ML-DFT (r2SCAN) predicts that the Ca-Zn compound Ca₃Zn (I4/mmm) has an average sound velocity of 2.68 km s⁻¹. ML-r2SCAN+rVV10 gives C₈H₈N₄O (P-1) an average sound velocity of 2.33 km s⁻¹. ML-DFT (r2SCAN) gives the Ba-Mg-Au-Tl compound BaMgAuTl (F-43m) an average sound velocity of 1.212 km s⁻¹. ML-DFT (r2SCAN) gives Mg₂TaAl₁₄Ni₆Pd (P-6m2) an average sound velocity of 4.02 km s⁻¹. ML-DFT (r2SCAN) gives the Al-Zn-In-Pd compound Al₅Zn₈In₅Pd₂ (Immm) an average sound velocity of 2.24 km s⁻¹. ML-DFT (r2SCAN) gives the V-Pa-Mn compound V₃Pa₃Mn₂ (Pmmm) an average sound velocity of 2.23 km s⁻¹. ML-DFT (r2SCAN) gives the Mn-Al compound Mn₃Al (I4/mmm) an average sound velocity of 3.85 km s⁻¹. ML-DFT (r2SCAN) predicts that Ti₃PdZr₂Zn₂Ga (Amm2) has an average sound velocity of 3.14 km s⁻¹. ML-DFT (r2SCAN) predicts that TiIr₄Te₂Ge (P4/mmm) has an average sound velocity of 2.20 km s⁻¹. ML-r2SCAN+U predicts that Ba4MnSnO8 (P4/mmm) has an average sound velocity of 3.33 km s⁻¹. ML-DFT (r2SCAN) predicts that Na₂MgO₂ (sodium magnesium oxide) (P2₁/c) has an average sound velocity of 4.01 km s⁻¹. ML-DFT (r2SCAN) gives Ag6BaF12 (R-3) an average sound velocity of 1.79 km s⁻¹.